| Compound | Symmetry | System | Method | Remark | Result |
|---|---|---|---|---|---|
| Cu$_2$InSn(111) | P4/mmm, #123 | - | ML-RPBE | - | energy of oxygen adsorption with the revised Perdew–Burke–Ernzerhof (RPBE) functional 0.86 eV |
| TaSi$_2$ on AlGaN$_2$ (0001) | - | - | ML-r2SCAN with HSE06 band edges | this method failed a lab check | n-type Schottky barrier height 1.55 eV |
| Fe (110)/monolayer SnS$_2$ contact | - | - | ML-r2SCAN+rVV10 with HSE06 band edges | this method failed a lab check | n-type Schottky barrier height 0.78 eV |
| Ag5(AsO4)Se | P4/nmm | - | ML-DFT-r2SCAN | - | high-frequency dielectric constant 6.61 |
| Ta$_2$GaMoSe$_8$ | Imm2, #44 | - | ML-r2SCAN+rVV10 | - | G-modulus 24.7 GPa |
| Sn (100) coating on Sr-ended SrVO$_3$ (001) | - | - | ML-r2SCAN+rVV10 | this method failed a lab check | work of separation 0.73 J m-2 |
| La6PdSb2 | P-62m | (21-30) surface | ML-r2SCAN+rVV10 | - | surface energy γ 0.97 J m-2 |
| Hg$_x$Cd$_{1-x}$S (x = 0.5)/CdO (substrate: InP(001)) | - | - | ML-HSE06 + spin-orbit coupling | this method failed a lab check | CBM of CdO relative to Hg$_{0.5}$Cd$_{0.5}$S -0.23 eV |
| NaSn(HPO$_4$)F | Pnma, #62 | - | ML-r2SCAN+rVV10 | - | ΔE$_f$ -2.12 eV atom⁻¹ |
| RbSrAs | P4/nmm, #129 | - | ML-r2SCAN+rVV10 | - | CBM effective mass 0.245 m0 |
| Zr$_2$RhIrBi$_2$ | Pm, #6 | - | ML-DFT-r2SCAN | - | static ε$_r$ 25.0 |
| Ba2Mg2Ga3 | C2/m | - | ML-DFT-r2SCAN | - | bulk modulus 32.7 GPa |
| ordered Cd$_{0.2}$Zn$_{0.8}$Se$_{0.8}$S$_{0.2}$ | Imm2, #44 | In$_{Zn}$ center | an ML model of the study of a defect (r2SCAN, against HSE06's band edges, with one trapped carrier's self-interaction removed) | further charges may be stable | defect formation energy at mid-gap under the most favorable growth conditions -0.11 eV |
| Y$_3$Mg$_4$ScTe$_{10}$ | Cmmm, #65 | - | ML-DFT-r2SCAN | - | ΔE$_f$ -1.35 eV atom⁻¹ |
| W (110) coating on diamond-type C (111) | - | - | ML-r2SCAN+rVV10 | this method failed a lab check | work of separation 2.99 J m-2 |
| Sr$_5$GeSb(112) | P4/mmm, #123 | - | ML-RPBE | - | *OH adsorption energy ΔE from RPBE -2.35 eV |
| TaSi–amorphous ZrO$_2$ interface | - | - | ML-DFT-r2SCAN | a learned potential made the glass | work of adhesion W$_{ad}$ for rigid separation 1.97 J m-2 |
| Li$_2$ZnSnSe$_4$ | P2/m, #10 | - | ML-r2SCAN+rVV10 | - | bulk modulus 51.3 GPa |
| SiS$_2$ | I$\bar{4}$2d, #122 | F$_{S}$ center | ML-DFT-HSE06 | further charges may be stable | (-1/0) defect level above the top of the valence band 2.94 eV |
| CsNbF$_6$ | R$\bar{3}$, #148 | - | ML-r2SCAN+U | - | m$_h$ 25.2 m0 |
| Ag$_2$Zn$_3$F$_8$ | C2/m, #12 | S$_{F}$ center | ML-r2SCAN with HSE06 band edges | further charges may be stable | (-1/0) defect level above the top of the valence band 1.91 eV |
| BaZnO2 | P3121 | Co on Ba's site | ML-r2SCAN with HSE06 band edges | further charges may be stable | (0/+1) defect level above the top of the valence band 1.36 eV |
| NiIn4Ir2 | P21 | - | ML-DFT-r2SCAN | - | estimated electronic band gap 0.00 eV |
| monolayer ZrS3 on Co(0001) | - | - | ML-r2SCAN+rVV10 | - | work of adhesion W$_{adh}$ for rigid separation 2.44 J m-2 |
| Er$_2$ScAs$_3$ | Immm, #71 | - | ML-DFT-HSE06 | 4f levels left out | estimated electronic band gap 0.00 eV |
| RuAl (110) coating on NaTaO$_3$ (120) | - | - | ML-r2SCAN+rVV10 | this method failed a lab check | work of separation 1.06 J m-2 |
| TiSn$_3$Sb$_5$ | P4/m, #83 | - | ML-r2SCAN+rVV10 | - | G-modulus 18.0 GPa |
| Gd$_2$O$_3$ (110) on a Sb$_2$Se$_3$ (100) substrate | - | - | ML-r2SCAN+rVV10 with HSE06 band edges | 4f levels left out | VBM of Gd$_2$O$_3$ relative to Sb$_2$Se$_3$ -1.73 eV |
| CsCl5Nb6O12 | P-3 | (0001) surface | ML-DFT-r2SCAN | - | surface energy γ 0.10 J m-2 |
| (Ta$_2$O$_5$)$_{0.374}$(Y$_2$O$_3$)$_{0.252}$(HfO$_2$)$_{0.374}$ glass | - | - | ML-DFT-r2SCAN | a learned potential made the glass | static relative permittivity 19.2 |
| Sb on c-BN (110) | - | - | ML-DFT-r2SCAN | - | energy per unit interface area 3.42 J m-2 |
| amorphous Zr64Sc22Sr14 oxide | - | - | ML-r2SCAN with HSE06's shift | a learned potential made the glass; this method failed a lab check | estimated Tauc band gap 5.23 eV |